Properties predicted by machine learning for real and hypothetical materials (not simulated directly)

* PdSn/N-terminated diamond(111): ML-r²SCAN with HSE06 band edges (remark: this method failed a lab check) electron barrier 0.62 eV
* BaHg2As2 (I41/amd): ML-r²SCAN+rVV10 shear modulus 13.0 GPa
* Y9Mg4Ir (P63/mmc): ML-DFT-r2SCAN plasma frequency 1.43 eV
* amorphous B oxynitride with 16% N: ML-r²SCAN with HSE06's shift (remark: a learned potential made the glass; this method failed a lab check) predicted Tauc gap 6.03 eV